Surrogate-model predictions

With ML-predicted HSE06, we obtain for Ca on Ga's site next to Mg on Zn's site in crystalline InGaZnO4, with Ga and Zn ordered in rows (remark: shallow levels aren't counted) a (0/-1) level measured from the valence band maximum of 0.53 eV.

Calculations on the V_Y defect as a nearest neighbour of Ni at an interstitial site in bixbyite Y2O3 with ML-HSE06 (remark: shallow levels aren't counted) yield a transition level above valence band (-1/-2) of 3.12 eV.